Surrogate-model predictions

1. crystalline InGaZnO4, with Ga and Zn ordered in rows, Mn_Zn-W_Zn complex: ML-predicted HSE06 (remark: shallow levels aren't counted) ε(+3/+2) − E_V 2.19 eV
2. beta-Si3N4 (space group P63/m), interstitial O with the Zr_Si substitutional defect as its nearest neighbour: ML-predicted HSE06 (remark: shallow levels aren't counted) location of ε(0/-2) above the valence band edge 2.33 eV
3. silicon, S on Si's site next to Ti on Si's site: estimated HSE06 (remark: shallow levels aren't counted) transition level above valence band (+2/+1) 0.45 eV
4. bixbyite In2O3, first-neighbour pair formed by La at a site normally held by In and the Si-on-In substitution: ML-HSE06 (remark: shallow levels aren't counted) transition level above valence band (+2/+1) 0.44 eV
5. C (space group Fd-3m), Al_C-Fe_i pair: ML-predicted HSE06 (remark: shallow levels aren't counted) transition level for +1/0 relative to the VBM 2.08 eV
6. zinc-blende GaP (space group F-43m), first-neighbour pair formed by a single Nb atom replacing Ga and the Mg-on-Ga substitution: ML-predicted HSE06 (remark: shallow levels aren't counted) transition level above valence band (+1/0) 0.89 eV
7. monoclinic HfO2, Nb on Hf's site next to Ta on Hf's site: surrogate HSE06 (remark: shallow levels aren't counted) energy of the +1/0 transition above the valence band top 4.25 eV
8. zinc-blende GaAs, nearest-neighbor pair of a Ni atom at an interstitial site and O replacing an As atom: ML-estimated HSE06 (remark: shallow levels aren't counted) E(+1/-1) − E_VBM 0.9 eV
9. tetragonal SrTiO3, lutetium atom occupying a strontium site beside aluminum replacing a titanium atom: ML-estimated HSE06 (remark: shallow levels aren't counted) transition level above valence band (+2/0) 0.38 eV
10. wurtzite GaN (space group P63mc), substitutional Ca on the Ga site as a nearest neighbour of one Ti atom in place of a host Ga atom: estimated HSE06 (remark: shallow levels aren't counted) location of ε(+1/0) above the valence band edge 0.13 eV
11. α-quartz SiO2, one N atom in place of a host O atom and a single P atom replacing O side by side: surrogate HSE06 (remark: shallow levels aren't counted) 0/-2 level relative to the VBM 5.42 eV
12. zinc-blende InP, Zn occupying one In site immediately neighbouring Li at a site normally held by In: estimated HSE06 (remark: shallow levels aren't counted) transition level for -1/-2 relative to the VBM 0.52 eV
13. corundum (Al2O3), boron on the aluminum site paired with an aluminum vacancy: surrogate HSE06 (remark: shallow levels aren't counted) -2/-3 level, VBM-referenced 2.33 eV
14. Hf0.5Zr0.5O2 in hafnia's polar orthorhombic form, with Hf and Zr in alternate (001) planes, B atom occupying a Hf site paired with the Hf vacancy: ML-predicted HSE06 (remark: shallow levels aren't counted) energy of the -3/-5 transition above the valence band top 2.14 eV
15. diamond-cubic Ge (space group Fd-3m), Ag atom occupying a Ge site next to Sn substituting for Ge: ML-predicted HSE06 (remark: shallow levels aren't counted) (0/-1) level measured from the valence band maximum 0.2 eV
16. zircon (ZrSiO4), Nb on the Zr sublattice and Li at a site normally held by Si side by side: surrogate HSE06 (remark: shallow levels aren't counted) ε(0/-1) referenced to the valence band edge 1.91 eV